Rough figures, taken from calculations and perturbed at random

With approximate hybrid DFT (HSE06), we obtain for a C atom occupying an Al lattice site neighboring an O vacancy defect in α-Al$_2$O$_3$ [R$\bar{3}$c, No. 167] (remark: C_Al–v_O(+3) may not be converged; C_Al–v_O can rearrange into a lower defect) a (+/3+) thermodynamic transition level above the valence band edge of 3.16 eV.
Calculations on a H interstitial neighboring a H interstitial in low quartz (SiO$_2$) with approximate hybrid DFT (HSE06) (remark: H_i–H_i(+2) is lower with its parts further apart) yield a (0/2+) thermodynamic transition level above the valence band edge of 2.66 eV.
With approximate hybrid DFT (HSE06), we obtain for a Nb atom occupying a Hf lattice site neighboring a Si atom occupying a Hf lattice site in monoclinic HfO$_2$ a (-/0) thermodynamic transition level above the valence band edge of 4.46 eV.